Estimates, from a fitted model

For each compound: ML-estimated formation enthalpy [eV/atom]; ML-estimated volume per atom [Å³]; ML-estimated θ_D [K]
intermetallic GaRu3: -0.10 13.9 348
Tl(AgS)2 [I4/mmm]: -0.18 22 146
DyH1.9I0.1: -0.78 12.7 355
RbRhF4: -2.28 15.2 296
Er2STe2: -1.79 29 205
Ir2Se3 (iridium selenide): -0.37 18.2 281
Tl2Cr2CoSe5: -0.57 22 185
Sr4RuO6 (strontium ruthenium oxide): -2.66 14.7 385
BiSe0.91S0.09I: -0.36 32 127
SrAu2F8: -1.98 16.1 165
H4Si: 0.03 13.8 221
triclinic K4MoO5 (potassium molybdenum oxide) [No. 2]: -2.05 17.9 281
AlAg3Se3 (aluminum silver selenide): -0.46 23 165
Na3La3N4: -0.93 18.0 322
Ca4Zr3As6 (calcium zirconium arsenide): -1.32 23 311
intermetallic GdMn2V13: -0.05 14.6 373
FeCl3H12O6: -1.05 10.9 320
Ti3P4: -1.08 15.9 541
Lu(Co2Ge)2: -0.44 13.7 367
intermetallic YMo: 0.04 22 240
intermetallic LiAu2: -0.37 17.1 181
HfC0.9034Co0.0786: -1.06 12.8 504
ZnC2 (zinc carbide): 0.43 13.5 354
NdCo2IO3: -1.96 17.0 259
Mg2MnS3: -1.49 18.4 431
La3Sm3Zr2O13: -3.83 15.0 436
Rb3Cd3H2Br11: -1.28 31 129
CaLi2O2: -2.55 10.7 720
PN: -0.02 13.0 528
LiIn5Te8: -0.50 34 160
Al6PbO10 (aluminum lead oxide): -3.15 12.4 526
intermetallic ZrRb2: 0.21 58 95.4